Estimates from a network trained on simulations for materials that may not exist (not first-principles results).

compound  space group  system  functional  remark  result
monoclinic LiAsSeS  Cc, No. 9  (100) slab  ML-r2SCAN+rVV10  -  surface energy 0.31 J/m2
orthorhombic Cs2AgCrS4  Fddd, No. 70  -  ML-r2SCAN+rVV10  -  mean electron effective mass 6.6 m_e
tetragonal AgGaGe2As4  I-4, No. 82  (001) slab  ML-r²SCAN  -  surface energy 0.68 J/m2
amorphous Si32Sb14Se31Te23  -  -  ML-r2SCAN+D3  a learned potential made the glass  formation energy -0.13 eV/atom